Ac4La6O10Pd10S15 (space group Cc, #9)
functional: ML-r2SCAN+rVV10
effective mass of electrons: 1.28 m_0